Task: estimate the ML-r²SCAN result for Tm2Zr3Al3Fe5Ge6 (space group P-62m).
Answer: bulk modulus 115 GPa

Q: What does ML-r²SCAN give for Pt5Pd5Sc2 (space group P-6m2)?
A: The bulk modulus is 195 GPa.

Q: What does ML-r²SCAN give for Zn3Fe3Ge2PtRh3 (space group Cmcm)?
A: The bulk modulus is 179 GPa.

Task: estimate the ML-r²SCAN result for PtRu2Ti3 (space group P4/mmm).
Answer: bulk modulus 218 GPa

Task: estimate the ML-r²SCAN result for RuMn2Nb3 (space group P4/mmm).
Answer: bulk modulus 242 GPa

Q: What does ML-r²SCAN give for AgNdGe (space group P6_3mc)?
A: The bulk modulus is 78 GPa.

Task: estimate the ML-r²SCAN result for YTaZr (space group I4/mmm).
Answer: bulk modulus 79 GPa

Task: estimate the ML-r²SCAN result for TaTmAuP (space group P21/m).
Answer: bulk modulus 144 GPa